{"compound": "YAl3", "space_group": "Pm-3m", "system": "(110) surface", "method": "ML-DFT-r2SCAN", "work function Φ [eV]": 3.86}
{"compound": "Mn₂Se₃", "space_group": "C2/m, No. 12", "method": "ML-r2SCAN+rVV10", "B_0 [GPa]": 49.1}
{"compound": "Al₂IrNa₂", "space_group": "I4/mmm, No. 139", "system": "(001) surface plane", "method": "ML-DFT-r2SCAN", "work function Φ [eV]": 2.50}
{"compound": "AgNaS", "space_group": "Fddd, No. 70", "system": "(001) surface plane, from the bulk band edges", "method": "ML-DFT-HSE06", "E_vac − E_VBM [eV]": 5.04}
{"compound": "Bi₃IrS₈ (2L)", "method": "ML-r2SCAN+rVV10", "remark": "this method failed a lab check", "interfacial work of separation [J m-2]": 0.416}
{"compound": "Ni2PdB", "space_group": "Cmcm", "method": "ML-DFT-r2SCAN", "plasma frequency [eV]": 4.56}
{"compound": "PbMn₂MgSr₄Br₁₆", "space_group": "P1, No. 1", "method": "ML-DFT-HSE06", "predicted E_g [eV]": 3.95}
{"compound": "In₃Sc₂YSe₆", "space_group": "C2/m, No. 12", "system": "zirconium dopant on an yttrium site", "method": "ML-r2SCAN+rVV10 with HSE06 band edges", "remark": "further charges may be stable", "(+1/0) level relative to the valence band maximum [eV]": 0.31}